junction between Ga₀.₈₁₂₅Al₀.₁₈₇₅As and Al₀.₆₂₅Ga₀.₃₇₅As₀.₆₂₅P₀.₃₇₅, coherently strained to (001)-oriented AlP by ML-HSE06 + SOC (remark: this method failed a lab check) => ΔE_v (Al₀.₁₈₇₅Ga₀.₈₁₂₅As relative to Al₀.₆₂₅Ga₀.₃₇₅As₀.₆₂₅P₀.₃₇₅) 0.5 eV
junction between Zn₀.₈₁₂₅Mg₀.₁₈₇₅O and GaN, coherently strained to (0001)-oriented GaN by ML-HSE06 + SOC (remark: this method failed a lab check) => ΔE_v (Mg₀.₁₈₇₅Zn₀.₈₁₂₅O relative to GaN) -0.1 eV
junction between InP₀.₃₁₂₅As₀.₆₈₇₅ and AlSb₀.₆₂₅P₀.₃₇₅, coherently strained to (001)-oriented Ge by ML-HSE06 + SOC (remark: this method failed a lab check) => ΔE_v (InAs₀.₆₈₇₅P₀.₃₁₂₅ relative to AlP₀.₃₇₅Sb₀.₆₂₅) -0.1 eV
Al0.375Ga0.625As0.75P0.25/In0.375Al0.625P on GaAs(001) by ML-HSE06 + SOC (remark: this method failed a lab check) => ΔE_v (Al₀.₃₇₅Ga₀.₆₂₅As₀.₇₅P₀.₂₅ relative to In₀.₃₇₅Al₀.₆₂₅P) 0.5 eV
MgS0.5625Se0.4375/ZnS0.25Se0.75 on In0.375Al0.625As(001) by ML-HSE06 + SOC (remark: this method failed a lab check) => ΔE_v (MgS₀.₅₆₂₅Se₀.₄₃₇₅ relative to ZnS₀.₂₅Se₀.₇₅) -1.2 eV
junction between ZnSe and In₀.₁₈₇₅Al₀.₆₈₇₅Ga₀.₁₂₅As₀.₁₂₅Sb₀.₈₇₅, coherently strained to (001)-oriented GaSb by ML-HSE06 + SOC (remark: this method failed a lab check) => ΔE_v (ZnSe relative to In₀.₁₈₇₅Al₀.₆₈₇₅Ga₀.₁₂₅As₀.₁₂₅Sb₀.₈₇₅) -0.9 eV
junction between Al₀.₄₃₇₅In₀.₅₆₂₅As and Al₀.₅₆₂₅In₀.₄₃₇₅Sb, coherently strained to (001)-oriented InP by ML-HSE06 + SOC (remark: this method failed a lab check) => ΔE_v (In₀.₅₆₂₅Al₀.₄₃₇₅As relative to In₀.₄₃₇₅Al₀.₅₆₂₅Sb) -1.0 eV
junction between In₀.₆₈₇₅Al₀.₃₁₂₅As₀.₁₈₇₅P₀.₈₁₂₅ and In₀.₄₃₇₅Ga₀.₅₆₂₅As₀.₅Sb₀.₅, coherently strained to (001)-oriented InP by ML-HSE06 + SOC (remark: this method failed a lab check) => ΔE_v (In₀.₆₈₇₅Al₀.₃₁₂₅As₀.₁₈₇₅P₀.₈₁₂₅ relative to In₀.₄₃₇₅Ga₀.₅₆₂₅As₀.₅Sb₀.₅) -1.0 eV
junction between In₀.₆₈₇₅Ga₀.₃₁₂₅As₀.₅₆₂₅P₀.₄₃₇₅ and Ga₀.₈₇₅In₀.₁₂₅As, coherently strained to (001)-oriented GaAs by ML-HSE06 + SOC (remark: this method failed a lab check) => ΔE_v (In₀.₆₈₇₅Ga₀.₃₁₂₅As₀.₅₆₂₅P₀.₄₃₇₅ relative to In₀.₁₂₅Ga₀.₈₇₅As) -0.1 eV
junction between GaSb and Mg₀.₅Zn₀.₅Se, coherently strained to (001)-oriented In₀.₃₇₅Al₀.₆₂₅As by ML-HSE06 + SOC (remark: this method failed a lab check) => ΔE_v (GaSb relative to Zn₀.₅Mg₀.₅Se) 2.3 eV
junction between AlAs and Ga₀.₈₁₂₅In₀.₁₈₇₅As, coherently strained to (110)-oriented In₀.₁₈₇₅Al₀.₈₁₂₅P by ML-HSE06 + SOC (remark: this method failed a lab check) => ΔE_v (AlAs relative to In₀.₁₈₇₅Ga₀.₈₁₂₅As) -0.7 eV
junction between Ge₀.₇₅Si₀.₂₅ and In₀.₁₂₅Ga₀.₈₇₅As₀.₆₂₅P₀.₃₇₅, coherently strained to (001)-oriented GaAs by ML-HSE06 + SOC (remark: this method failed a lab check) => ΔE_v (Si₀.₂₅Ge₀.₇₅ relative to In₀.₁₂₅Ga₀.₈₇₅As₀.₆₂₅P₀.₃₇₅) 0.5 eV
In0.125Ga0.875As/AlAs0.3125P0.625Sb0.0625 on GaAs(001) by ML-HSE06 + SOC (remark: this method failed a lab check) => ΔE_v (In₀.₁₂₅Ga₀.₈₇₅As relative to AlAs₀.₃₁₂₅P₀.₆₂₅Sb₀.₀₆₂₅) 0.6 eV
Ge/GaAs0.125P0.875 on GaAs(001) by ML-HSE06 + SOC (remark: this method failed a lab check) => ΔE_v (Ge relative to GaAs₀.₁₂₅P₀.₈₇₅) 0.8 eV
junction between GaSb and In₀.₃₁₂₅Al₀.₅₆₂₅Ga₀.₁₂₅As, coherently strained to (001)-oriented InAs by ML-HSE06 + SOC (remark: this method failed a lab check) => ΔE_v (GaSb relative to In₀.₃₁₂₅Al₀.₅₆₂₅Ga₀.₁₂₅As) 0.7 eV
junction between In₀.₅Al₀.₃₇₅Ga₀.₁₂₅As₀.₁₂₅P₀.₈₇₅ and In₀.₂₅Al₀.₇₅As₀.₅P₀.₅, coherently strained to (001)-oriented In₀.₂₅Al₀.₇₅As by ML-HSE06 + SOC (remark: this method failed a lab check) => ΔE_v (In₀.₅Al₀.₃₇₅Ga₀.₁₂₅As₀.₁₂₅P₀.₈₇₅ relative to In₀.₂₅Al₀.₇₅As₀.₅P₀.₅) 0.0 eV